formula & method & remark & result \\
\hline
GaAs with a Be₀.₆Hf₀.₄O₁.₄ overlayer & ML-r2SCAN with hybrid band edges & a learned potential made the glass; this method failed a lab check & CBO (Be₀.₆Hf₀.₄O₁.₄ − GaAs) 2.59 eV \\
4H-SiC with a Mg₀.₇Ga₀.₃O₁.₅₉N₀.₁₈ overlayer & ML-r2SCAN with hybrid band edges & a learned potential made the glass; this method failed a lab check & CBO (Mg₀.₇Ga₀.₃O₁.₅₉N₀.₁₈ − 4H-SiC) -0.23 eV \\